{"formula": "BaCaZnP2", "sg": "Cmc21", "case": "at 300 K", "xc": "ML-r²SCAN+rVV10", "τ_median of heat-conducting phonons [ps]": 11.2}
{"formula": "GaNbMoO7", "sg": "Pc", "xc": "ML-r²SCAN+rVV10", "second-order elastic constant C11 [GPa]": 205}
{"formula": "Mn9Fe23SiNiB30", "sg": "P4/mmm", "xc": "ML-r2SCAN", "bare intraband plasma frequency ħω_p [eV]": 2.59}
{"formula": "tetragonal Pt5Ta4Sb5", "sg": "I-4, No. 82", "xc": "ML-r²SCAN + spin-orbit coupling", "spin-splitting energy ΔE (VB) [meV]": 25.21}